# Values estimated by a neural network (not simulated directly)

Calculations on melt-quenched amorphous Hf-Mg-Al-O (cation ratio Hf:Mg:Al = 42:35:23) with ML-r2SCAN+rVV10 (remark: a learned potential made the glass) yield a ΔEf of -3.39 eV atom⁻¹.
With ML-r2SCAN+rVV10, we obtain for melt-quenched amorphous As-Si-In-Sb (32 at.% Si, 12 at.% In and 8 at.% Sb, balance As) (remark: a learned potential made the glass) a ΔEf of -0.05 eV atom⁻¹.
Calculations on amorphous Sb53Si41Zn6 oxide with ML-r2SCAN+rVV10 (remark: a learned potential made the glass) yield a ΔEf of -2.05 eV atom⁻¹.
Calculations on amorphous Ag65Mg28Al7 oxide with ML-r2SCAN+rVV10 (remark: a learned potential made the glass) yield a ΔEf of -1.38 eV atom⁻¹.
Calculations on melt-quenched amorphous Si-Al-B-O (cation ratio Si:Al:B = 59:22:19) with ML-r2SCAN+rVV10 (remark: a learned potential made the glass) yield a ΔEf of -2.91 eV atom⁻¹.
Calculations on amorphous Ga7P18Se75 with ML-r2SCAN+rVV10 (remark: a learned potential made the glass) yield a ΔEf of -0.06 eV atom⁻¹.
With ML-r2SCAN+rVV10, we obtain for melt-quenched amorphous Se-Ge-As (14 at.% Ge and 14 at.% As, balance Se) (remark: a learned potential made the glass) a ΔEf of -0.08 eV atom⁻¹.
Calculations on melt-quenched amorphous Te-Ge-Se (22 at.% Ge and 17 at.% Se, balance Te) with ML-r2SCAN+rVV10 (remark: a learned potential made the glass) yield a ΔEf of 0.01 eV atom⁻¹.
Calculations on melt-quenched amorphous Te-Ga-In-Ta (26 at.% Ga, 18 at.% In and 10 at.% Ta, balance Te) with ML-r2SCAN+rVV10 (remark: a learned potential made the glass) yield a ΔEf of -0.25 eV atom⁻¹.
Calculations on melt-quenched amorphous Zr-La-Te-Pb-O (cation ratio Zr:La:Te:Pb = 32:28:27:13) with ML-r2SCAN+rVV10 (remark: a learned potential made the glass) yield a ΔEf of -2.70 eV atom⁻¹.
With ML-r2SCAN+rVV10, we obtain for melt-quenched amorphous Se-Ge-Sn (18 at.% Ge and 4 at.% Sn, balance Se) (remark: a learned potential made the glass) a ΔEf of -0.12 eV atom⁻¹.
With ML-DFT (r2SCAN), we obtain for a-Co-Mo-Ta (27 at.% Mo and 18 at.% Ta, balance Co) (remark: a learned potential made the glass) a ΔEf of 0.16 eV atom⁻¹.
With ML-DFT (r2SCAN), we obtain for amorphous Mo79Fe10Si11 (remark: a learned potential made the glass) a ΔEf of 0.18 eV atom⁻¹.
Calculations on melt-quenched amorphous Al-Zr-O (cation ratio Al:Zr = 74:26) with ML-r2SCAN+rVV10 (remark: a learned potential made the glass) yield a ΔEf of -3.35 eV atom⁻¹.
With ML-r2SCAN+rVV10, we obtain for melt-quenched amorphous Ti-Sr-Zr-O (cation ratio Ti:Sr:Zr = 76:17:7) (remark: a learned potential made the glass) a ΔEf of -3.39 eV atom⁻¹.
Calculations on melt-quenched amorphous (Sn₀.₅₅Ge₀.₄₅)O₂ with ML-r2SCAN+rVV10 (remark: a learned potential made the glass) yield a ΔEf of -1.68 eV atom⁻¹.